Within ML-DFT (r2SCAN), Ca2BeSi5PdPt3 in Pm is found to have an absorption of a small sphere in water (700 to 1350 nm) of 6.31 μm²/μm³.
Y2PtGa2 in P4/mbm was studied in ML-DFT (r2SCAN), where its rms Fermi velocity equals 3.96 ×10⁵ m/s.
Within ML-DFT (r2SCAN), AgSnO(PO4) in C2/c is found to have a birefringence of 0.058.
Within ML-DFT (r2SCAN), Sr2AlHP4O14 in P-1 is found to have an elastic constant (C13) of 43 GPa.
Ba2PtRh3Sn4 in P-4m2 was studied in ML-DFT (r2SCAN), where its states at the Fermi level equals 0.73 per eV per atom.
Within ML-r2SCAN+U and HSE06, TaAcV2O6 in R3 is found to have a birefringence of 0.042.
Within ML-r2SCAN+U shifted to the HSE06 gap, Fe2SeF2 in C2/c is found to have an onset of direct absorption at 1 per μm of 2.78 eV.
Within ML-DFT (r2SCAN), ScNb7Zn4Ge4 in Pm is found to have a Young's modulus of 210 GPa.
Within ML-r2SCAN shifted to the HSE06 gap, CaMnAs2O7 in C2/m is found to have a birefringence at 589 nm of 0.039.
Zn7InZr8O24 in P1 was studied in ML-B3LYP, where its net magnetic moment equals 0.001 μB per atom.
Within ML-r2SCAN shifted to the HSE06 gap, Tl3Mg(AsO4)2 in P1 is found to have a direct absorption at 589 nm of 0.0 per μm.
Sr2RuAuO in P4/mmm was studied in ML-DFT (r2SCAN), where its sunlight absorbed by an opaque piece equals 42.3 %.
Within ML-r2SCAN+rVV10, Ba8Pd2Cu in C2/m is found to have a spin polarisation of current of 0 %.
Within ML-DFT (r2SCAN), YCoCH in P42/mmc is found to have a net magnetic moment of 0.000 μB per atom.
Within ML-r2SCAN with HSE06 band edges, Mo at the Ta position in RbTaO3 (rubidium tantalate) in C2/m (Δμ at the growth limit of lowest defect ΔHf) (remark: further charges may be stable) is found to have a formation energy with Fermi level at valence band top (charge 0) of 0.58 eV.
Ge3RuGa3 in C2/m was studied in ML-DFT (r2SCAN), where its interband ε2 (1.5 eV) equals 24.9.